Learned estimates of DFT results for real and hypothetical materials

RaNd2GeO5 in P4/mbm
functional: ML-HSE06
electronic part of the relative permittivity (εel): 4.50